At the ML-DFT-r2SCAN level, Ca4Ag5H10Pt6 (P-3m1) shows a plasma frequency of 4.06 eV. According to ML-DFT-HSE06, Bi3P (R3m) has a predicted band gap of 0.00 eV. At the ML-r2SCAN+rVV10 level, an isolated In impurity in phosphorus (Cmce) shows a heat of solution from its element of 0.92 eV. At the ML-r2SCAN+rVV10 with HSE06 band edges level, the As(0001)/monolayer BiOI junction (remark: this method failed a lab check) shows an electron barrier of -0.18 eV. At the ML-DFT-r2SCAN level, amorphous SiO2/HfO2 with a mixed-oxide dipole layer (50% V, 50% Y, 3.6×10¹⁴ cations/cm²) (remark: a learned potential made the glass; this method failed a lab check; the HfO2 is largely crystalline) shows a threshold shift of -0.237 V. According to ML-r2SCAN and r2SCAN+rVV10, SnBa2S4 (Ama2) has an electronic permittivity of 4.70. According to ML-DFT-r2SCAN, Ir and Te on each other's sites in PdIrTeS6 (P-31c) (charge: 0) has an energy to exchange two nearby atoms of 0.72 eV. At the ML-r2SCAN with HSE06 band edges level, TaB2 deposited on SiGe(110) (remark: this method failed a lab check) shows an electron barrier of 0.62 eV. At the ML-DFT-r2SCAN level, In5MgO8 (P2/m) shows a resistivity at 300 K of 29.9 μΩ cm. At the ML model of the study of adsorption in HSE06 (starting from r2SCAN's structures) level, the (010) surface of Pd3Tl2Sn4 (Cmc21) shows an adsorption energy of H by HSE06 of 0.17 eV. According to ML-r2SCAN+D3, non-crystalline As25Sb9Se28Te38 (remark: a learned potential made the glass) has a formation energy of 0.03 eV/atom. According to ML-r2SCAN with HSE06 band edges, Sc3In deposited on H-terminated diamond(100) (remark: this method failed a lab check) has an electron barrier of 4.53 eV. At the ML-r2SCAN on a learned potential's paths level, Vac_Sr migration in Ni7MnSr7O16 (Cmm2) (ion charge: 2, path: the easiest) shows a migration barrier of 1.52 eV. According to ML-HSE06 + spin-orbit coupling, an InAs1−xPx (x = 0.875)/In0.8125Ga0.1875As0.6875P0.3125 heterostructure, (001) orientation, at the in-plane lattice constant of GaAs (remark: this method failed a lab check) has a hole barrier from the first layer into the second of -0.31 eV. According to ML-r2SCAN+rVV10, the Cd(0001)–KBr(001) (rock salt structure) interface (remark: this method failed a lab check) has a work of separation of 0.29 J/m². According to ML-r2SCAN+rVV10, C9H9N3O4(0 1 0) surface (P-1) has an ionization potential of 5.66 eV. At the ML-r2SCAN+rVV10 level, Pb5Tl2ZrO21S3H6 (C2) shows a hole mass of 3.6 m_e. At the ML-r2SCAN with HSE06 band edges level, LuB2 on AlGaAs2(110) (remark: this method failed a lab check) shows an electron barrier of 0.83 eV. According to ML-DFT-r2SCAN, cadmium germanium nitride (I-42d) has an electronic permittivity of 6.33. According to ML-DFT-r2SCAN, La3AlTe2W2O16 (P312) (temperature: 300) has a mean lattice thermal conductivity with one isotope of each element at 300 K by the Boltzmann equation in r2SCAN of 1.77 W/(m K). According to ML-r2SCAN+rVV10, an AlB2-type YSi2(11-20)/InSb(110) stack (remark: this method failed a lab check) has a work of separation of 0.75 J/m². According to ML-DFT-r2SCAN, largely disordered Ta3Be on amorphous Al2O3 with 2 O/nm² between them (remark: a learned potential made the glass) has a unrelaxed work of separation of 3.07 J/m². According to ML-DFT-PBEsol, IrCa2 (Fm-3m) has a shear modulus of 17.8 GPa. At the ML-DFT-r2SCAN level, EuSe2 (Pa-3) shows a static dielectric constant of 13.5.